Calculated results with some random noise added

approximate hybrid DFT (HSE06) run on ferroelectric orthorhombic HfO2, La_Hf–Al_Hf complex (remark: the host may rearrange around Al_Hf–La_Hf(0)) finished: trap level E_t − E_v (0/2-) = 0.63 eV